Provenance: each value below was estimated by a machine-learned model emulating the named method, and none was calculated or measured. Some random noise has been added.

At the surrogate r2SCAN level, the work of adhesion (energy per area to part the interface into relaxed surfaces, leaving the impurity where the energy is lower) for Rh(111) in contact with antifluorite-type Li2O(111) across an interface containing 8.6e14 S atoms per square centimetre (remark: not checked against measurements) is about 0.30 J/m².
The surrogate r2SCAN number for the relaxed work of separation of Au(001) in contact with W2C(101) (ζ-Fe2N structure) across an interface containing C at 11.8 atoms per nm² (remark: not checked against measurements) is about 0.9 J/m2.
Evaluating the interfacial work of separation (both surfaces relaxed, impurity retained by the one that binds it more strongly) for Os(0001) on ε-TaN-type TaN(10-11) with N at a coverage of 1/2 ML between them (remark: this method has passed no lab check, and failed one on pairs that react) with surrogate r2SCAN+rVV10 gives about 2.82 J/m².
For the neutral-pair binding energy (positive when the pair is more stable than its separate neutral parts) for the 1NN complex of Au substituting for Ge with the Li_Si substitutional defect in SiGe, ordered as zinc blende (the real alloy is random), the surrogate HSE06 value is 1.41 eV.
Within the surrogate HSE06 approximation, the binding energy (neutral pair relative to its separate neutral parts, positive if bound) for an interstitial vanadium atom next to a single Ta interstitial in silicon takes the value about 0.7 eV.
The pair binding strength (energy by which the neutral pair lies below its separate neutral constituents) for Sb on the Mo sublattice in the first coordination shell of the Ag-on-Mo substitution in bulk 2H-MoS2, according to surrogate HSE06, is 0.49 eV.
Surrogate r2SCAN | Pd(001) on Sr-ended orthorhombic perovskite-type SrHfO3(101) with 7.5 atoms/nm² of Mg where the two meet (remark: not checked against measurements) | relaxed interfacial work of separation | 1.14 J/m2
